None of the values below was calculated or measured; each is a machine-learned estimate of what the named method would yield. Some random noise has been added.

Surrogate HSE06 hybrid DFT puts the cluster binding energy (isolated neutral vacancy and dopants minus the neutral cluster) for a monovacancy with two C and one Al substituted in its first shell in diamond cubic silicon (Fd-3m) at about 2.1 eV.
For reference, the surrogate HSE06 hybrid DFT binding energy (neutral pair from neutral constituents, > 0 is attractive) for the Cr–Fe complex (Cr_Si–Fe_i) in zinc-blende Si0.5Ge0.5 (an ordered alloy) is 2.3 eV.
The surrogate HSE06 hybrid DFT prediction for the trap binding energy (last interstitial only, all species neutral, positive if trapped) of tantalum at an interstitial site attached to a dopant-vacancy complex of composition In4V in diamond cubic elemental silicon (Fd-3m) is 1.23 eV.
For the binding energy (positive if they attract) (between neutral defects) for interstitial Cr next to interstitial F in diamond cubic Si (Fd-3m), the surrogate HSE06 hybrid DFT value is about 0.6 eV.
Note on F on Ge's site next to Pd on Si's site in zinc-blende SiGe (F-43m, an ordered alloy): binding energy (neutral pair from neutral constituents, energy cost of separating the pair) with surrogate HSE06 hybrid DFT is about 3.0 eV.
Using surrogate HSE06 hybrid DFT, we find that the binding energy Eb for neutral pair from neutral constituents (positive if bound) for Ag substituting for Ge complexed with Br substituting for Ge in zincblende Si0.5Ge0.5 (an ordered alloy) is 1.57 eV.
What does surrogate HSE06 hybrid DFT give for the attachment energy (one extra neutral interstitial joining a neutral cluster, positive if bound) of the complex formed when an extra boron atom between lattice sites joins a complex of one vacancy and one Te on adjoining lattice sites in Si-I? 6.3 eV.
For manganese at an interstitial site held at a cluster of two Mg substituted next to a vacancy in Ge, the surrogate HSE06 hybrid DFT interstitial trapping energy (energy before capture minus energy after, neutral charge states throughout) is about 2.0 eV.
With exchange and correlation described by surrogate HSE06 hybrid DFT, the binding energy (neutral defects, energy cost of separating the pair) for As on Ge's site next to interstitial Na in zinc-blende SiGe (F-43m, an ordered alloy) is 0.0 eV.
Applied to substitutional fluorine adjacent to substitutional molybdenum in α-Ge, surrogate HSE06 hybrid DFT gives the E_b (neutral defects, energy released on pairing) as 2.1 eV.
Property: binding energy of the complex (energy released on pairing) for neutral defects; system: Ag on Ge's site next to Pd on Ge's site in zinc-blende SiGe (F-43m, an ordered alloy); surrogate HSE06 hybrid DFT value: 0.62 eV.
The surrogate HSE06 hybrid DFT data give the Eb (neutral pair from neutral constituents, positive = bound) for Zr at an interstitial site neighboring a substitutional W impurity at the Ge site in zinc-blende SiGe (F-43m, No. 216, alloy with ordered site occupancy) as 2.0 eV.
For the association energy (neutral pair from neutral constituents, isolated defects minus complex) of the S(Si)-Ruᵢ associate in zinc-blende SiGe (ordered mixed crystal), surrogate HSE06 hybrid DFT yields 1.1 eV.
Within the surrogate HSE06 hybrid DFT approximation, the E_b (neutral defects, positive means attraction) for ruthenium at a substitutional site complexed with boron in an interstitial position (Ru(Ge)–Bᵢ) in germanium (Ge) takes the value 2.58 eV.
